Machine-learning estimates, not calculations

We ran ML-estimated HSE06 on the Lu_Hf-O_i pair in HfO2 (space group Pca21) and found that its binding energy (Fermi level at the host's own trapped hole's level) is 0.53 eV.